Rough figures, taken from calculations and perturbed at random

* zircon-type ZrSiO4, v_O–v_O complex: approximate HSE06 transition level above valence band (-2/-3) 5.98 eV
* anatase titanium(IV) oxide, v_O–v_O complex: approximate HSE06 (remark: the host may rearrange around v_O–v_O(+3); at or just beyond a band edge in HSE06) transition level above valence band (+4/+3) 3.7 eV
* rutile germanium(IV) oxide, migration of the antimony interstitial, q=+5: approximate r2SCAN migration barrier (along [0 1 0]) 2.51 eV
* α-Al2O3 [R-3c], Ca on Al's site next to Zn on Al's site: approximate HSE06 (remark: the host may rearrange around Ca_Al–Zn_Al(+2)) binding energy (positive if they attract) (Fermi level at the valence band's top) 0.26 eV
* HfO2 [Pca21], F on O's site next to N on O's site: approximate HSE06 transition level below conduction band (+1/0) 4.29 eV
* ordered ferroelectric Hf0.5Zr0.5O2, migration of the cobalt interstitial, q=+3: approximate r2SCAN (remark: At the highest saddle the closed shell isn't the lowest electronic state; If the spin changes on the way, to 2 unpaired electrons, the barrier in r2SCAN in the smaller cell could be as low as 3.18 eV; If the spin changes on the way, to 4 unpaired electrons, the barrier in r2SCAN could be as low as 2.86 eV; If the spin changes on the way, to 4 unpaired electrons, the barrier in HSE06 could be as low as 2.88 eV) migration barrier (along [1 0 0]) 3.41 eV
* alpha-calcium difluoride, H_i–H_i complex: approximate HSE06 binding energy (positive if they attract) (H_i(-1) + H_i(+1) → H_i–H_i(0)) 3.82 eV
* gallium mononitride, migration of the oxygen interstitial, q=0: approximate r2SCAN migration barrier (within the (0 0 1) plane) 1.34 eV
* gallium monoarsenide, N_As–Sn_Ga complex: approximate HSE06 transition level above valence band (0/-1) 1.11 eV
* quartz (silicon(IV) oxide) [P3221, trigonal], C_Si–Cu_i complex: approximate HSE06 (remark: C_Si–Cu_i can rearrange into a lower defect) binding energy (positive if they attract) (between neutral defects) 1.64 eV
* elemental silicon, Al_Si–H_i complex: approximate HSE06 binding energy (positive if they attract) (Al_Si(-1) + H_i(+1) → Al_Si–H_i(0)) 0.97 eV
* zinc monoxide, Li_Zn–v_Zn complex: approximate HSE06 (remark: Li_Zn–v_Zn(+1) can rearrange into a lower defect) transition level above valence band (+1/0) 0.23 eV
* β-gallium sesquioxide, Ti_Ga–v_O complex: approximate HSE06 binding energy (positive if they attract) (Ti_Ga(+1) + v_O(+2) → Ti_Ga–v_O(+3)) -0.72 eV
* β-trisilicon tetranitride, migration of the silver interstitial, q=+1: approximate HSE06 migration barrier (along [0 0 1]) 0.52 eV
* hexagonal lanthanum sesquioxide, Sr_La–Y_La complex: approximate HSE06 (remark: a level of Y_La(-1) may be missing) binding energy (positive if they attract) (Fermi level at the conduction band's bottom) -0.08 eV
* BN [F-43m], Be on B's site next to O on N's site: approximate HSE06 (remark: at or just beyond a band edge in HSE06) transition level above valence band (0/-2) 6.27 eV
* rock-salt zirconium(III) nitride, v_Zr-mediated Nb_Zr diffusion: approximate r2SCAN migration barrier (in all three dimensions) 4.72 eV
* germanium, P_Ge–S_Ge complex: approximate HSE06 binding energy (positive if they attract) (P_Ge(+1) + S_Ge(0) → P_Ge–S_Ge(+1)) 0.62 eV
* rutile tin(IV) oxide [P42/mnm, tetragonal], In_Sn–Zn_Sn complex: approximate HSE06 transition level above valence band (-2/-3) 1.41 eV
* rhombohedral lanthanum aluminium oxide, Sr_La–v_Al complex: approximate HSE06 (remark: the host may rearrange around Sr_La–v_Al(+1); a lower state of Sr_La–v_Al(+1) may be missing; the host may rearrange around v_Al(+2); a lower state of v_Al(+2) may be missing) binding energy (positive if they attract) (Fermi level at the valence band's top) 0.95 eV
* aluminium nitride, Hf_Al–Sc_Al complex: approximate HSE06 binding energy (positive if they attract) (Hf_Al(+1) + Sc_Al(0) → Hf_Al–Sc_Al(+1)) 0.19 eV
* 4H-carborundum [P63mc, hexagonal], Cl_C–N_C complex: approximate HSE06 transition level above valence band (+2/+1) 2.93 eV
* zinc-blende ZnS, migration of the nickel interstitial, q=0: approximate HSE06 migration barrier (in all three dimensions) 0.99 eV
* 2H-tungsten(IV) selenide, Re_W–v_W complex: approximate HSE06 (remark: at or just beyond a band edge in HSE06) transition level below conduction band (-2/-3) -0.5 eV